# Approximate values from a learned model

ML-r2SCAN+rVV10 with HSE06 band edges gives the monolayer BiOCl/Bi (011̄2) interface (remark: this method failed a lab check) a Schottky barrier Φn of -0.2 eV.

ML-r2SCAN+U predicts that Ag2RaFeV2O8 (C2/m) has a conduction-band effective mass of 2.5 m0.

ML-r2SCAN+rVV10 predicts that glassy Si₀.₄Hf₀.₃₁Al₀.₂₁Mg₀.₀₈O₁.₈₁ (remark: a learned potential made the glass) has a formation energy per atom (E_form) of -3.2 eV/atom.

ML-r2SCAN gives the TaRu/Ge (111) interface an interface energy per unit area of 0.3 J m-2.

ML-r2SCAN+rVV10 predicts that Te₃Se (#65) has a modulus of rigidity (G) of 12 GPa.

ML-r2SCAN predicts that NaLi3Sb4O12 (C2221) has a static dielectric constant κ of 11.

ML-r2SCAN with HSE06 band edges gives V_Ga in GaNaP (#12) (remark: further charges may be stable) an acceptor ionization energy (0/-1) of 0.3 eV.

ML-r2SCAN+rVV10 predicts that the (140) surface of Sr2PdGa (Amm2) has a workfunction of 2.8 eV.

an ML model of a dielectric-dependent hybrid + SOC gives the BaₓSr₁₋ₓTiO₃ (x = 0.5)/PbTiO₃ heterojunction grown on KTaO₃(001) (remark: this method failed a lab check) a barrier height for electrons going from the first layer to the second layer of 0.0 eV.

ML-HSE06 + SOC gives the Ge/Si₀.₆₈₇₅Ge₀.₁₈₇₅Sn₀.₁₂₅ heterojunction grown on Si₀.₂₅Ge₀.₇₅(001) (remark: this method failed a lab check) a barrier height for electrons going from the first layer to the second layer of -0.3 eV.

ML-HSE06 on a learned potential's paths gives Pt migration by the interstitial mechanism in Pt31GeS32 (Cm) (charge: 2, path: the easiest) an activation barrier for hopping of 0.9 eV.

ML-r2SCAN and r2SCAN+rVV10 predicts that AcLa₂Rb₃Se₆ (#12) has a clamped-ion dielectric permittivity ε(∞) of 4.7.

ML-r2SCAN gives CuInSn (F-43m) an E_f of 0.0 eV/atom.

ML-r2SCAN gives the (010) SnZn₂SiN₄ surface (#31) an E_surf of 1.2 J m-2.

ML-RPBE gives the (110) surface of La2Ni2Pb (P4/mbm) a DFT-RPBE adsorption energy E_ads of H of -0.6 eV.

ML-r2SCAN+rVV10 with HSE06 band edges gives monolayer GaTe on Bi(01-12) (remark: this method failed a lab check) a Schottky barrier Φn of 0.6 eV.

ML-HSE06 gives RbUAsO6 (P21) a predicted E_gap of 4.3 eV.

an ML model of a learned potential predicts that glassy Ge–Te–Se (20 at.% Ge, 20 at.% Te and 60 at.% Se) has a mass density (ρ) of 4.4 g/cm^3.

ML-r2SCAN+U and HSE06 gives BiCr₈Zn₇Sc₁₆O₄₈ (#38) a clamped-ion dielectric permittivity ε(∞) of 5.0.

ML-HSE06 + SOC predicts that the Ge/ZnS heterojunction grown on GaAs(001) (remark: this method failed a lab check) has a barrier height for holes going from the first layer to the second layer of 1.9 eV.

ML-r2SCAN gives Co₂Ca₂Ge₂N (#12) an E_f of -0.6 eV/atom.

ML-r2SCAN+rVV10 gives monolayer PbI2 on Pt(110) a work of adhesion W_adh for rigid separation of 1.4 J m-2.

ML-r2SCAN predicts that Rh in Cu at 700 K has a free energy of grain boundary segregation of -0.1 eV.

an ML model of a dielectric-dependent hybrid + SOC predicts that β-In0.5Ga1.5O3/β-Al1.25Ga0.75O3 on β-Al0.75In0.25GaO3(010) (remark: this method failed a lab check) has a barrier height for electrons going from the first layer to the second layer of 1.8 eV.

ML-HSE06 predicts that Li_Sr in CuSrTeF (#129) (remark: further charges may be stable) has an acceptor ionization energy (0/-1) of 0.0 eV.

ML-r2SCAN+rVV10 predicts that Y₆H₁₀Pt₂Br₃Cl₂₁ (#121) has an effective mass of holes of 12 m0.

ML-r2SCAN gives Cu at infinite dilution in Sn (#141) a solution enthalpy referenced to the pure solute element of 0.7 eV.

ML-r2SCAN+rVV10 gives the (13̄0) CdMgSr₂BaSe₅ surface (#1) (from the bulk band edges) a VBM depth below vacuum of 4.9 eV.

ML-PBEsol + SOC predicts that TaTi3 (P-6m2) has a ρ(300 K) of 61 μΩ-cm.

ML-r2SCAN+U and HSE06 gives Bi₃Ni₆V₆B₃S₂₀O₁₀ (#19) a static dielectric constant κ of 12.

ML-HSE06 + SOC predicts that the Si₁₋ₓGeₓ (x = 0.3125)/Si₁₋ₓSnₓ (x = 0.125) heterojunction grown on Si₀.₅Ge₀.₅(110) (remark: this method failed a lab check) has a barrier height for electrons going from the first layer to the second layer of -0.2 eV.

an ML model of a learned potential predicts that glassy germanium titanium oxynitride (Ti/(Ge+Ti) = 0.5, N/(N+O) = 0.27) has a mass density (ρ) of 4.1 g/cm^3.